Machine-learning estimates.

CdSe–Hg0.625Mg0.375Se0.5Te0.5 heterointerface, coherently strained to (110)-oriented Zn0.75Mg0.25Te by ML-HSE06 + SOC (remark: this method failed a lab check) => conduction band offset (Hg0.625Mg0.375Se0.5Te0.5 relative to CdSe) -0.03 eV
Sb(01-15)/PbS(100) interface by ML-r2SCAN+rVV10 (remark: this method failed a lab check) => work of interfacial separation 0.42 J/m²
FeHf on amorphous Al2O3 by ML-r²SCAN (remark: a learned potential made the glass; this method failed a lab check) => effective work function 3.66 eV
Fm-3m Cs2TeCl6(100) on Pnma LaYO3(110) by ML-r2SCAN+rVV10 (remark: this method failed a lab check) => work of interfacial separation 0.37 J/m²
SrV4O9 [No. 85], temperature: 300 by ML-r²SCAN => isotropic average of the lattice thermal conductivity tensor at 300 K without isotopic disorder (phonon Boltzmann equation, r2SCAN meta-GGA) 7.3 W/mK
TbTiVN4 [No. 10] by ML-HSE06 (remark: 4f levels left out) => estimated band gap 1.10 eV
Ti3Os2Zn [No. 164], (01-11) face by ML-RPBE => adsorption energy of atomic hydrogen at the GGA-RPBE level -0.81 eV
Zn(10-10)–ML Bi2Se3 interface by ML-r2SCAN+rVV10 => work of adhesion W_adh for rigid separation 0.42 J/m²
Ru(0001) on CaSnO3(001) by ML-r2SCAN+rVV10 (remark: this method failed a lab check) => work of separation (WoS) 2.27 J/m²
Cs3YHo2PaSe8 [No. 166] by ML-r2SCAN+rVV10 (remark: 4f levels left out) => estimated band gap 0.65 eV
SrSc2O4 [No. 62], F incorporated on the O sublattice (FO) by ML-r2SCAN with HSE06 band edges (remark: further charges may be stable) => E(+/0) - E_VBM 5.02 eV
NdPdO4 [No. 141], (100) face by an ML model of the study of adsorption in HSE06 (starting from r2SCAN's structures) => ΔE_ads(OH) at the HSE06 level 1.58 eV
Cu6Zn5Ir [Cmmm] by ML-r²SCAN => estimated band gap 0.00 eV
H-terminated diamond(111) contacted by ZrC by ML-r²SCAN => γ_int 0.77 J/m²
PdScO2 [R-3m], (01-18) surface by ML-r²SCAN => surface formation energy 1.07 J/m²
Ca4Nb2O9 [No. 8] by ML-r²SCAN => electron effective mass m* 2.38 m_e